Values estimated by a neural network for possibly hypothetical materials (not calculations)

## Pm-3m NdB6(111) on Pm-3m LaMg(110)
ML-r²SCAN+rVV10 results
remark: this method failed a lab check
interface separation energy: 1.97 J m⁻²

## tetragonal yttrium disilicide (001)/monoclinic indium tantalate (010) interface
ML-r²SCAN+rVV10 results
remark: this method failed a lab check
interface separation energy: 1.35 J m⁻²

## orthorhombic disilicon dinitride oxide (100)/orthorhombic nickel germanide (001) interface
ML-r²SCAN+rVV10 results
remark: this method failed a lab check
interface separation energy: 2.38 J m⁻²

## orthorhombic dimolybdenum carbide (010)/cubic LiGa(111) interface
ML-r²SCAN+rVV10 results
remark: this method failed a lab check
interface separation energy: 2.78 J m⁻²